# Neural-network predictions for materials that may not exist (not simulated directly)

ML-r2SCAN meta-GGA run on Pd (palladium), dilute solid solution of zirconium finished: heat of solution ΔH_sol from the pure element = -3.7 eV
ML-r2SCAN meta-GGA run on HfN/BeTe(001) metal-semiconductor junction finished: interfacial energy = 0.7 J/m2
ML-r2SCAN meta-GGA run on tetragonal Lu2Hf4Zn3Au2 in P4/mmm finished: ρ(300 K) = 45 μΩ cm
ML-r2SCAN+rVV10 run on β-Co(100)/LaMg(110) interface (remark: this method failed a lab check) finished: work of interfacial separation = 2.8 J/m2
an ML model of a dielectric-dependent hybrid + SOC run on β-Ga2O3/β-(AlxGa1−x)2O3 (x = 0.625) interface, pseudomorphic on β-AlGaO3(001) (remark: this method failed a lab check) finished: barrier height for holes going from β-Ga2O3 to β-Al1.25Ga0.75O3 = 0.2 eV
ML-r2SCAN+rVV10 run on Na4P2Se6 in P-1 finished: rigidity modulus = 11 GPa
ML-DFT (PBEsol) run on cubic Pd2TiSn in Fm-3m finished: estimated band-gap energy = 0.0 eV
ML-r2SCAN+rVV10 with HSE06 band edges run on ZrSiS/PbI2 monolayer contact (remark: this method failed a lab check) finished: electron Schottky barrier = 0.6 eV